Machine-learning estimates, not calculations

We ran ML-r2SCAN on interstitially diffusing Pd carrying total charge +1 in germanium and found that its hopping barrier for long-range diffusion is 0.13 eV.

We ran estimated HSE06 on As migration by the interstitial mechanism in ZnS (F-43m) (zinc-blende, charge +3) and found that its migration barrier is 1.24 eV.

When migration of interstitial magnesium in HfO2 (Pca21) (polar orthorhombic, charge 0) is calculated with ML-estimated HSE06, the diffusion barrier is 1.92 eV.

When the Hf_C–V_C complex carrying total charge +2 in SiC (F-43m) (3C) is calculated with ML-estimated r2SCAN, the migration energy is 5.97 eV.

We ran surrogate HSE06 on hafnium migration by the interstitial mechanism in SiO2 (P3221) (α-quartz, charge 0) and found that its energy barrier for diffusion (excluding formation) is 1.27 eV.

We ran estimated r2SCAN on Pt in interstitial configuration, q = +1 in In0.5Ga0.5As, with In and Ga in alternate (001) planes (the real alloy is mostly random) and found that its rate-limiting migration barrier is 0.44 eV.

We ran surrogate r2SCAN on interstitially diffusing W in the +4 charge state in Ga2O3 (C2/m) (β-phase) and found that its diffusion barrier is 1.38 eV.

When the 0 state of interstitial Pd atoms in LiTaO3 (R3c) (rhombohedral) is calculated with ML-predicted r2SCAN, the energy barrier for diffusion (excluding formation) is 0.79 eV.